compound; space group; case; method; ionisation energy [eV]
Bi1 Ir1 Rb4 S8 Sb2(110) surface; P-1; -; ML-r2SCAN; 3.7
SrAlSiH; P3m1; (0001) surface; ML-r2SCAN+rVV10; 2.7
Be2 Ge1 N4 Si1(102) surface; I-42m; -; ML-r2SCAN; 5.8
Ba1 Mn4 O10 S5 V4(001) surface; I4/m; -; ML-r2SCAN+U; 5.4
K1 N3 O11 U1(20-1) surface; C2/c; -; ML-r2SCAN; 8.1
Al1 Be1 F5(130) surface; C2/c; -; ML-r2SCAN; 9.8
Zn2Sc2O5; R3m; (11-20) surface; ML-r2SCAN+rVV10; 5.4
Zn4MnSe5; R3m; (11-20) surface; ML-r2SCAN; 5.9
SrCoAsO6; P312; (0001) surface; ML-r2SCAN; 3.7
Hf1 O8 Th3(41-1) surface; P21/c; -; ML-r2SCAN; 6.2
Cr2 Mn1 Se4(001) surface; C2/m; -; ML-r2SCAN; 5.5
BaSr2Ge3O9; P21/m; (10-2) surface; ML-r2SCAN+rVV10; 5.7